Approximate values from a learned model for possibly hypothetical materials (not first-principles results):

V3InSn2Pd6Au20 [R-3m] by ML-r²SCAN → estimated band gap 0.0 eV